Task: estimate the ML-r2SCAN+rVV10 result for Fd-3m MgAl2O4(110) on P3121 Se(10-10) (remark: this method failed a lab check).
Answer: W_sep 0.44 J/m^2

Q: What does ML-r2SCAN+rVV10 give for tetragonal MgF2(100) on top of cubic ZrB12(100) (remark: this method failed a lab check)?
A: The W_sep is 0.80 J/m^2.

Task: estimate the ML-r2SCAN+rVV10 result for P3121 Se(10-10) on Fm-3m SnF3(100), fit 2 (remark: this method failed a lab check).
Answer: W_sep 0.18 J/m^2

Q: What does ML-r2SCAN+rVV10 give for Pm-3m FeNi3(110) on P21/c Mg3P2O8(011) (remark: this method failed a lab check)?
A: The W_sep is 0.80 J/m^2.